1. La2Lu5Pd4(001) surface [I4/mmm, tetragonal]: ML-r2SCAN work function φ 2.9 eV
2. Co3Ga2Ge [P6/mmm]: ML-r2SCAN formation energy from the elements -0.1 eV atom⁻¹
3. MnTi(BSe3)2 [R-3]: ML-HSE06 high-frequency dielectric constant 11
4. AgF4Mg [Cc, monoclinic]: ML-r2SCAN electron effective mass 18 m₀
5. AgCuGa2O4 [P-6m2], F on O's site: ML-HSE06 (remark: further charges may be stable) (1+/0) thermodynamic transition level above the valence band edge 1.5 eV
6. HfTaO3N [P21]: ML-HSE06 estimated bandgap 4.2 eV
7. K2BiAcO4 [P2/m]: ML-r2SCAN hole effective mass 1.2 m₀
8. largely disordered Mo3W/a-Al2O3 gate stack, with 4.5 interfacial O atoms per nm²: ML-r2SCAN (remark: a learned potential made the glass; this method failed a lab check) EWF 4.5 eV
9. Ti(0001)/Bi2Te3 monolayer junction: ML-r²SCAN+rVV10 with HSE06 band edges (remark: this method failed a lab check) E_c − E_F at the interface -0.6 eV
10. Sr10Ga4Si6IrW [Cmcm]: ML-r2SCAN bulk modulus 45 GPa
11. N4Ti3V [Pm-3m, cubic], nitrogen vacancy diffusion, path: the easiest: ML-r²SCAN on a learned potential's paths diffusion barrier 3.4 eV
12. Ag3Hf3S14TlY4(001) surface [P-1, triclinic], from the bulk band edges: ML-HSE06 ionization potential 5.8 eV
13. Ca2Si2Zr(201) surface [P4/mbm, tetragonal]: ML-r2SCAN work function φ 3.4 eV
14. amorphous (ZnO)0.568(Ga2O3)0.136(WO3)0.182(SnO2)0.114: ML-r²SCAN with HSE06's shift (remark: a learned potential made the glass; this method failed a lab check) estimated Tauc optical gap 3.6 eV
15. Xe(100) (Fm-3m) on a Ta3N5(001) (Cmcm) substrate: ML-r²SCAN+rVV10 (remark: this method failed a lab check) ideal work of separation 0.2 J m-2
16. crystalline HfMo on amorphous ZrO2 with 7 O/nm² between them: ML-r2SCAN (remark: a learned potential made the glass; this method failed a lab check) EWF 3.6 eV
17. InO6Yb3 [Cmc21, orthorhombic], T = 300 K: ML-r2SCAN isotope-pure lattice thermal conductivity (LTC) 4 W/mK
18. Ta2AlC/Ge(100) contact: ML-r2SCAN interfacial energy 0.9 J m-2
19. Ti-terminated Ti2SC(0001)/Sn(100) interface: ML-r²SCAN+rVV10 (remark: this method failed a lab check) ideal work of separation 3.3 J m-2
20. Ba2O4Si [P21/c, monoclinic]: ML-HSE06 estimated bandgap 6.3 eV
21. amorphous In19Ge20Te15Se46 (at.%): ML-r²SCAN+rVV10 (remark: a learned potential made the glass) density (d) 5.2 g/cm³
22. Er4Ge3S4Te3(001) surface [P21, monoclinic]: ML-r2SCAN (remark: 4f levels left out) ionization potential 5.2 eV
23. CoSi2(111)/GeSe monolayer junction: ML-r²SCAN+rVV10 with HSE06 band edges (remark: this method failed a lab check) E_c − E_F at the interface 1.2 eV
24. β-Al0.25In0.25Ga1.5O3/β-Al1.5Ga0.5O3 on β-Al0.5In0.5GaO3(001): an ML model of a dielectric-dependent hybrid+SOC (remark: this method failed a lab check) band offset CBM(β-Al1.5Ga0.5O3) − CBM(β-Al0.25In0.25Ga1.5O3) 1.1 eV